Estimated by a model fitted to DFT

estimated HSE06 predicts that diffusion of interstitial Mg in 4H-silicon carbide (P6_3mc, hexagonal) (2+ charge state) has a migration barrier of 2.46 eV.
ML-predicted HSE06 predicts that the Be_i-As_O complex in polar orthorhombic hafnium oxide (Pca2_1, orthorhombic) has a binding energy (positive if they attract) (As_O(-1) + Be_i(0) → As_O–Be_i(-1)) of 0.57 eV.